Machine-learning estimates for real and hypothetical materials.

When CuIn2MgSc4 (R-3m) is calculated with ML-r²SCAN, the resistivity times mean free path along worst axis is 24 ×10⁻¹⁶ Ω m². We ran ML-r²SCAN on Hf2SiN (Cmcm) and found that its resistivity times mean free path along worst axis is 25 ×10⁻¹⁶ Ω m². We ran ML-r²SCAN on BaMnRhSi2 (I-4m2) and found that its resistivity times mean free path along worst axis is 35 ×10⁻¹⁶ Ω m². When Fe3Mo13Ir3Rh (P-3m1) is calculated with ML-r²SCAN, the resistivity times mean free path along worst axis is 19 ×10⁻¹⁶ Ω m². When La2AgIn3 (P3m1) is calculated with ML-r²SCAN, the resistivity times mean free path along worst axis is 230 ×10⁻¹⁶ Ω m². We ran ML-r²SCAN on Lu3Mg5Co3 (P21/m) and found that its resistivity times mean free path along worst axis is 39 ×10⁻¹⁶ Ω m². We ran ML-r²SCAN on Ga2ZrSc2 (P4/mbm) and found that its resistivity times mean free path along worst axis is 24 ×10⁻¹⁶ Ω m². When Zr2Ge2Zn3 (C2/m) is calculated with ML-r²SCAN, the resistivity times mean free path along worst axis is 25 ×10⁻¹⁶ Ω m². When Re4RuCo2 (P-3m1) is calculated with ML-r²SCAN, the resistivity times mean free path along worst axis is 17 ×10⁻¹⁶ Ω m². We ran ML-r²SCAN on Pt6Ag3Ga2Mg (I-42m) and found that its resistivity times mean free path along worst axis is 16 ×10⁻¹⁶ Ω m². When Al2Ca3Si3 (Cmcm) is calculated with ML-r²SCAN, the resistivity times mean free path along worst axis is 58 ×10⁻¹⁶ Ω m². We ran ML-r²SCAN on Ga2Tb4La (Cmmm) and found that its resistivity times mean free path along worst axis is 45 ×10⁻¹⁶ Ω m². We ran ML-r²SCAN on CuYSi3 (I4mm) and found that its resistivity times mean free path along worst axis is 33 ×10⁻¹⁶ Ω m². We ran ML-r²SCAN on Ba3Zr2Al2 (Immm) and found that its resistivity times mean free path along worst axis is 101 ×10⁻¹⁶ Ω m². We ran ML-r²SCAN on Ti4SiN2S (P-6m2) and found that its resistivity times mean free path along worst axis is 24 ×10⁻¹⁶ Ω m². When CaMg3Mn16Sb4C6N2 (R3m) is calculated with ML-r²SCAN, the resistivity times mean free path along worst axis is 114 ×10⁻¹⁶ Ω m².